To the reader: each result here is what a machine-learned model estimates the named functional would give, not a calculation or measurement. Some random noise has been added.

When the As-Pd pair (As_Ge–Pd_Ge) in diamond-cubic germanium is treated with ML-HSE06, the binding energy (positive if they attract) (between neutral defects) is about 1.4 eV.
ML-HSE06 trap binding energy (last interstitial only, all species neutral, positive if trapped) for diamond-cubic Ge (Fd-3m) containing Fe at an interstitial site attached to a single Bi4V defect: 0.82 eV.
With exchange and correlation described by ML-HSE06, the binding energy Eb for neutral defects (energy cost of separating the pair) for a complex of a Mn substitutional and a Se substitutional in α-germanium is about 1.87 eV.
Note on the complex formed when the Co interstitial joins a vacancy decorated with one In on adjacent substitutional sites in Ge (remark: all defects neutral): stepwise interstitial binding energy with ML-HSE06 is 2.4 eV.
We report the ML-HSE06 binding energy of the complex (neutral defects, positive = bound) for a defect pair of substitutional Cr and substitutional F in diamond cubic silicon as 2.6 eV.
